Throughout this document, values are a machine-learned model's estimates of what the named functional would produce, not calculations or measurements. Some random noise has been added.

Next is Nb$_{i}$–F$_{i}$ in zinc-blende SiGe (ordered alloy), where ML-estimated HSE06 puts the binding energy (positive if they attract) (between neutral defects) at 1.4 eV.
In ML-estimated r2SCAN, the minimum segregation energy (interface minus semiconductor interior, at the most favourable site) associated with the alpha-FeSi2/SiGe(001) interface with one Pt atom in an interstitial position (remark: an idealized interface) is -2.36 eV.
Entry for a Ru$_\text{i}$-F$_\text{i}$ pair in zircon-type hafnium(IV) silicate: ML-estimated HSE06 binding energy E$_{b}$ (neutral defects, energy released on pairing) = 5.25 eV.
Turning to a vacancy of Te next to interstitial Cr in zinc-blende CdTe (F-43m), the ML-estimated HSE06 pair binding energy (positive if bound) for neutral defects amounts to about 0.80 eV.
We report the ML-estimated HSE06 neutral-interstitial binding energy for a vacancy with two P on neighbouring lattice sites in Si after capturing interstitial Zr as 2.8 eV.
With the ML-estimated r²SCAN+rVV10 functional, the relaxed interfacial work of separation for wolframite-type InTaO4(010) covered first with 7.0e14 atoms/cm² of B and then with Pt(001) (remark: this method failed a lab check: a work of adhesion's change between two substrates) works out to 2.28 J m-2.
Density functional theory with ML-estimated r2SCAN puts the interfacial segregation energy (energy at the preferred interface site, taking the semiconductor interior as zero) for the Ta_i defect at the Si(111) face beneath a layer of Hf3Si2 (remark: an idealized interface) at -2.43 eV.
The predicted interfacial segregation energy for a single vanadium interstitial at the interface of Si(001) with an overlayer of Hf0.5Zr0.5O1.45N0.36 (remark: an idealized interface; a learned potential made the glass), using ML-estimated r2SCAN, is -1.1 eV.
Applied to a film of Pb(001) on ζ-Fe2N-type Mo2C(101) with 1/2 ML of Mn at the interface (remark: not checked against measurements), ML-estimated r2SCAN gives the relaxed work of separation (impurity left on the energetically preferred surface) as about 1.7 J m-2.
We report the ML-estimated r²SCAN+rVV10 interfacial work of separation (both surfaces relaxed, impurity retained by the one that binds it more strongly) for rock salt-type CaO(110) coated with Mo(110), with a sheet density of 6.2e14 F atoms per cm² at the boundary (remark: this method failed a lab check: a work of adhesion's change between two substrates) as 1.9 J m-2.
According to ML-estimated HSE06, the interstitial trapping energy (energy before capture minus energy after, neutral charge states throughout) for diamond-cubic Ge (Fd-3m) containing one Co atom in an interstitial position attached to the dopant-decorated vacancy In3V equals about 1.4 eV.
Next is a hydrogen interstitial defect paired with oxygen replacing arsenic in cubic boron monoarsenide, where ML-estimated HSE06 puts the binding energy (positive if they attract) (between neutral defects) at 3.06 eV.
Estimated interfacial work of separation for CoAl(110) on γ-LiAlO2-type LiAlO2(100) with C at a dose of 4.2e14 cm^-2 trapped beneath the film (remark: this method failed a lab check: a work of adhesion's change between two substrates) (ML-estimated r²SCAN+rVV10): about 0.63 J m-2.
For a system consisting of the Y3Ge5/Si(111) interface with an extra Pt atom between lattice sites (remark: an idealized interface), the ML-estimated r2SCAN minimum segregation energy (interface minus semiconductor interior, at the most favourable site) is about -1.80 eV.
Checked the ML-estimated HSE06 capture energy (drop in energy on adding one neutral interstitial to the neutral cluster) for the complex formed when a single Pt interstitial joins a dopant-vacancy complex of composition TeV in diamond-cubic germanium (No. 227) and got 3.49 eV.
Checked the ML-estimated HSE06 binding energy of the complex for neutral defects (energy released on pairing) for the complex formed by S substituting for Ge and an O interstitial defect in zinc-blende SiGe (chemically ordered alloy) and got 1.6 eV.
Density functional theory with ML-estimated r2SCAN puts the relaxed work of separation (cost per unit area of detaching the film, with the impurity on the more favourable face) for Sb(0001) in contact with wurtzite-type ZnO(10-10) across an interface containing B at 0.83 monolayer coverage (remark: not checked against measurements) at 0.4 J m-2.
The ML-estimated r2SCAN functional places the interfacial segregation energy for Te occupying one Si site at the plane of contact between Hf4CuSi4 and Si(110) (remark: an idealized interface) at -2.2 eV.
